Surrogate-model predictions

α-BaCu2S2(100)/tetragonal LaOF(101) by ML-predicted r2SCAN+rVV10 => work of separation 0.93 J m-2
interface between Zn(0001) and La2O3(0001) by ML-predicted r2SCAN+rVV10 (remark: this method failed a lab check: a work of adhesion's change between two substrates) => work of separation 0.62 J m-2
tetragonal CoPt(100)/orthorhombic Sr3P4(010) by ML-predicted r2SCAN+rVV10 (remark: this method failed a lab check: work of separation) => work of separation 2.64 J m-2
interface between Rh(111) and N-ended ε-TaN-type TaN(11−21) by ML-predicted r2SCAN+rVV10 (remark: this method has passed no lab check, and failed one on pairs that react) => work of separation 3.52 J m-2
Fd-3m LaNi2(100) on Fm-3m Cu(100) by ML-predicted r2SCAN+rVV10 => work of separation 3.27 J m-2
cubic TaN(100)/orthorhombic Y4C5(010) by ML-predicted r2SCAN+rVV10 => work of separation 2.64 J m-2
Fm-3m Pd(110) on R-3m Sr2NI(11-20) by ML-predicted r2SCAN+rVV10 (remark: this method failed a lab check: work of separation) => work of separation 1.86 J m-2
P6/mmm LaZn5(0001) on Pnma GdScO3(110) by ML-predicted r2SCAN+rVV10 (remark: this method failed a lab check: work of separation) => work of separation 1.54 J m-2
hexagonal Cd(0001)/perovskite YScO3(100) by ML-predicted r2SCAN+rVV10 (remark: this method failed a lab check: work of separation) => work of separation 0.68 J m-2
cubic TaIr3(110)/β-YSF(10-10) by ML-predicted r2SCAN+rVV10 (remark: this method failed a lab check: work of separation) => work of separation 1.78 J m-2
hexagonal Zr5Ge3(0001)/tetragonal Th2N2Te(101) by ML-predicted r2SCAN+rVV10 (remark: this method failed a lab check: work of separation) => work of separation 1.91 J m-2
cubic V3Sn(100)/bcc Na(111) by ML-predicted r2SCAN+rVV10 => work of separation 1.2 J m-2
orthorhombic perovskite SrRuO3(010)/perovskite CaSnO3(010) by ML-predicted r2SCAN+rVV10 (remark: this method failed a lab check: work of separation) => work of separation 3.02 J m-2
hexagonal Re(0001)/L12 VIr3(111) by ML-predicted r2SCAN+rVV10 => work of separation 6.38 J m-2
tetragonal K2PtCl4(001)/hexagonal CdS(10-10) by ML-predicted r2SCAN+rVV10 => work of separation 0.28 J m-2
δ-Ni2Si(001)/trigonal Ge2As2Te5(0001) by ML-predicted r2SCAN+rVV10 (remark: this method failed a lab check: work of separation) => work of separation 1.3 J m-2
hexagonal MnSb(10-10)/tetragonal AlInP2(001) [zincblende (100)] by ML-predicted r2SCAN+rVV10 (remark: this method failed a lab check: work of separation) => work of separation 1.12 J m-2
Pb(111) on TaN-ended Ta2N(11−21) (ε-Fe2N structure) by ML-predicted r2SCAN+rVV10 (remark: this method has passed no lab check, and failed one on pairs that react) => work of separation 1.96 J m-2
orthorhombic Ag2BaSnS4(010)/orthorhombic MgTi2O5(001) by ML-predicted r2SCAN+rVV10 => work of separation 0.38 J m-2
monoclinic NbTe2(20-1)/zircon-type CaCrO4(100) by ML-predicted r2SCAN+rVV10 (remark: this method failed a lab check: work of separation) => work of separation 0.33 J m-2
trigonal Ti2O(10-10)/tetragonal SrS2(100) by ML-predicted r2SCAN+rVV10 (remark: this method failed a lab check: work of separation) => work of separation 3.77 J m-2
rhombohedral Bi2Te2Se(0001)/hexagonal CaAgAs(0001) by ML-predicted r2SCAN+rVV10 => work of separation 0.57 J m-2
orthorhombic LiC(101)/cubic RbBr(100) by ML-predicted r2SCAN+rVV10 => work of separation 0.27 J m-2
monoclinic In2Ge2O7(010)/tetragonal AcOCl(001) by ML-predicted r2SCAN+rVV10 => work of separation 0.95 J m-2